Neural-network predictions for real and hypothetical materials (not first-principles results):

## Nd2Ni5B4 (neodymium nickel boride) in C2/m
ML-DFT-r2SCAN results
stiffness coefficient c33: 261 GPa

## Sr3Lu4O9 (strontium lutetium oxide) in R3
ML-DFT-r2SCAN results
stiffness coefficient c33: 224 GPa

## Ir2WIn in P4/mmm
ML-DFT-r2SCAN results
stiffness coefficient c33: 335 GPa

## RaMnV2O8 (radium manganese vanadium oxide) in P-3
ML-r2SCAN+U results
stiffness coefficient c33: 84 GPa

## SrNiIn6 intermetallic in P4/mmm
ML-DFT-r2SCAN results
stiffness coefficient c33: 93 GPa

## ZnZrMn2Bi2 in R3m
ML-DFT-r2SCAN results
stiffness coefficient c33: 112 GPa

## HfNiRh2 intermetallic in P4/mmm
ML-DFT-r2SCAN results
stiffness coefficient c33: 309 GPa

## Ba2Cu5B4 (barium copper boride) in Fmmm
ML-DFT-r2SCAN results
stiffness coefficient c33: 170 GPa

## SrMnRuAs2 (strontium manganese ruthenium arsenide) in I-4m2
ML-DFT-r2SCAN results
stiffness coefficient c33: 89 GPa

## SrCuSi (strontium copper silicide) in P21/c
ML-DFT-r2SCAN results
stiffness coefficient c33: 98 GPa

## Sn5Si in Imm2
ML-DFT-r2SCAN results
stiffness coefficient c33: 82 GPa

## P2SeNO8 in P-1
ML-r2SCAN+U results
stiffness coefficient c33: 51 GPa